MnO$_{2}$Rb(21$\bar{1}$) (No. 2), from the bulk band edges
functional: ML-r²SCAN+U
E$_{vac}$ − E$_{VBM}$: 3.50 eV

CdDy2NiO5 (Immm), (010) surface, from the bulk band edges
functional: ML-r²SCAN+U
remark: 4f levels left out
E$_{vac}$ − E$_{VBM}$: 5.79 eV

Bi$_{2}$GeO$_{5}$(010) (No. 2), from the bulk band edges
functional: ML-HSE06
E$_{vac}$ − E$_{VBM}$: 6.39 eV

LaBiHf2O7 (Cc), (221) surface, from the bulk band edges
functional: ML-r2SCAN
E$_{vac}$ − E$_{VBM}$: 6.36 eV

Ga$_{2}$GeN$_{4}$Zn(102) (No. 121), from the bulk band edges
functional: ML-r2SCAN
E$_{vac}$ − E$_{VBM}$: 6.10 eV

Ra2SrTi3O9 (Cm), (010) surface, from the bulk band edges
functional: ML-HSE06
E$_{vac}$ − E$_{VBM}$: 6.64 eV

C9H12BrNO3S (P-1), (111) surface, from the bulk band edges
functional: ML-r²SCAN+rVV10
E$_{vac}$ − E$_{VBM}$: 6.02 eV

AcZnPuO6 (P312), (0001) surface, from the bulk band edges
functional: ML-HSE06
E$_{vac}$ − E$_{VBM}$: 6.63 eV

NaLaO2 (C2/c), (31-3) surface, from the bulk band edges
functional: ML-HSE06
E$_{vac}$ − E$_{VBM}$: 4.97 eV

BPbSSe(010) (No. 9), from the bulk band edges
functional: ML-HSE06
E$_{vac}$ − E$_{VBM}$: 5.13 eV

Ag2SO4 (Fddd), (010) surface, from the bulk band edges
functional: ML-r2SCAN
E$_{vac}$ − E$_{VBM}$: 6.40 eV

MgO$_{6}$Sn$_{2}$W(110) (No. 225), from the bulk band edges
functional: ML-HSE06
E$_{vac}$ − E$_{VBM}$: 6.21 eV

F$_{6}$GaRb$_{3}$(001) (No. 14), from the bulk band edges
functional: ML-HSE06
E$_{vac}$ − E$_{VBM}$: 7.95 eV

Ba$_{2}$GaLiS$_{4}$(10$\bar{1}$) (No. 11), from the bulk band edges
functional: ML-HSE06
E$_{vac}$ − E$_{VBM}$: 4.61 eV

CaYAgO3 (P21/m), (100) surface, from the bulk band edges
functional: ML-r2SCAN
E$_{vac}$ − E$_{VBM}$: 4.37 eV

BaCa2S(PS4)2 (C2), (10-1) surface, from the bulk band edges
functional: ML-r²SCAN+U
E$_{vac}$ − E$_{VBM}$: 5.72 eV

Cl$_{2}$Co$_{2}$O$_{5}$Te$_{2}$(100) (No. 81), from the bulk band edges
functional: ML-r2SCAN
E$_{vac}$ − E$_{VBM}$: 7.07 eV

As$_{2}$O$_{9}$ScSrTa(210) (No. 75), from the bulk band edges
functional: ML-HSE06
E$_{vac}$ − E$_{VBM}$: 7.61 eV

TiS2 (P-3m1), (0001) surface, from the bulk band edges
functional: ML-r²SCAN+rVV10
E$_{vac}$ − E$_{VBM}$: 6.02 eV

Pd3V2Se8 (P-3m1), (0001) surface, from the bulk band edges
functional: ML-HSE06
E$_{vac}$ − E$_{VBM}$: 6.27 eV

C$_{15}$H$_{18}$O$_{4}$S(010) (No. 2), from the bulk band edges
functional: ML-HSE06
E$_{vac}$ − E$_{VBM}$: 5.89 eV

Co$_{3}$O$_{8}$Yb$_{2}$(001) (No. 5), from the bulk band edges
functional: ML-r²SCAN+U
E$_{vac}$ − E$_{VBM}$: 5.43 eV

NaSbO$_{3}$ (sodium antimonate) (No. 148), (0001) surface plane, from the bulk band edges
functional: ML-HSE06
E$_{vac}$ − E$_{VBM}$: 6.48 eV

AlCa$_{2}$SbSe$_{5}$(100) (No. 36), from the bulk band edges
functional: ML-HSE06
E$_{vac}$ − E$_{VBM}$: 5.18 eV